* Sn4Cl7Br (space group Cmc21, No. 36): ML-r2SCAN+rVV10 estimated least direct gap 3.11 eV
* rubidium gold hydride RbAuH3 (space group I4/mmm, No. 139): ML-HSE06+D3 estimated least direct gap 3.06 eV
* Cs3RhPo3 (space group C2/m, No. 12): ML-r2SCAN+rVV10 estimated least direct gap 0.59 eV
* cesium lithium ruthenium fluoride Cs2LiRu3F12 (space group R-3, No. 148): ML-r²SCAN estimated least direct gap 0.33 eV
* Sr3PbBr4F4 (space group P4mm): ML-HSE estimated least direct gap 5.10 eV
* C26H20Ru2 (space group C2, No. 5): ML-HSE estimated least direct gap 3.67 eV
* CuSnSeF (space group P4/nmm, No. 129): ML-r²SCAN estimated least direct gap 1.15 eV
* FrAl2SbTe2 (space group P-4m2): ML-r²SCAN estimated least direct gap 1.40 eV
* GaOBr (space group R3m): ML-HSE06+D3 estimated least direct gap 3.97 eV
* ZnGaGeSb3 (space group P21, No. 4): ML-r2SCAN+rVV10 estimated least direct gap 0.27 eV
* CsZn2(BO3)Br2 (space group R32, No. 155): ML-GW (G₀W₀@r2SCAN) estimated least direct gap 6.76 eV
* Fr2PoBr6 (space group Fm-3m, No. 225): ML-HSE estimated least direct gap 3.39 eV
* Cs2ISe (space group P63mc): ML-r2SCAN+rVV10 estimated least direct gap 1.92 eV
* manganese tin fluoride Mn2SnF8 (space group C2/m, No. 12): ML-r²SCAN estimated least direct gap 2.45 eV
* C6H9BrN2O6As2 (space group P-1, No. 2): ML-r2SCAN+rVV10 estimated least direct gap 3.39 eV
* Y2W3N6 (space group P63/mcm): ML-r2SCAN+rVV10 estimated least direct gap 0.65 eV
* HgAl4P4S (space group R3m, No. 160): ML-HSE estimated least direct gap 2.67 eV
* Na3AlSe3 (space group P21/c): ML-HSE estimated least direct gap 3.58 eV
* magnesium indium copper sulfide Mg7In7CuS18 (space group P-1, No. 2): ML-HSE estimated least direct gap 1.89 eV
* BaTa2O3(PO4)2 (space group R-3m, No. 166): ML-r²SCAN estimated least direct gap 3.35 eV
* LuZrScMnS6 (space group P21/c, No. 14): ML-HSE estimated least direct gap 2.06 eV
* Zn4GeP2S3 (space group I-4m2, No. 119): ML-HSEsol estimated least direct gap 2.22 eV
* RbCoCrF6 (space group C2/m): ML-HSE estimated least direct gap 4.41 eV
* potassium lead lanthanum iodide KPbLaI6 (space group P42nm, No. 102): ML-r2SCAN+rVV10 estimated least direct gap 3.42 eV
* AgVSeO2F6 (space group P-6m2): ML-HSE estimated least direct gap 3.31 eV
* Sb3O6N (space group Cm, No. 8): ML-r²SCAN estimated least direct gap 2.29 eV
* copper technetium oxide Cu2TcO4 (space group Ibam, No. 72): ML-r2SCAN+U estimated least direct gap 0.66 eV
* P14H15N3O (space group P21): ML-HSE estimated least direct gap 3.44 eV
* Ti6CBr12 (space group P-1, No. 2): ML-HSE estimated least direct gap 1.57 eV
* Cs2HgCI2F6 (space group P21/m, No. 11): ML-HSE estimated least direct gap 3.20 eV
* mercury neptunium fluoride Hg3NpF8 (space group I4/mmm, No. 139): ML-HSE estimated least direct gap 2.67 eV
* silver tin chloride Ag2SnCl4 (space group C2/m, No. 12): ML-r2SCAN+rVV10 estimated least direct gap 2.58 eV